Machine-learning estimates, not calculations

compound  symmetry  case  theory  remark  result
alpha-alumina  -  (Se_O + F_O) complex  ML-predicted HSE06 hybrid DFT  -  binding energy (positive if they attract) (F_O(+1) + Se_O(+3) → F_O–Se_O(+4)) -0.78 eV
cassiterite (tin dioxide)  -  (F_i + La_Sn) complex  ML-HSE06 hybrid DFT  shallow levels aren't counted  transition level below conduction band (+1/0) 2.45 eV
2H-tungsten diselenide  P6_3/mmc  (Si_W + N_Se) complex  ML-HSE06 hybrid DFT  shallow levels aren't counted  transition level above valence band (-1/-2) 0.85 eV
monoclinic hafnium oxide  P2_1/c  (V_Hf + Li_Hf) complex  ML-HSE06 hybrid DFT  -  binding energy (positive if they attract) (Li_Hf(0) + v_Hf(0) → Li_Hf–v_Hf(0)) 1.35 eV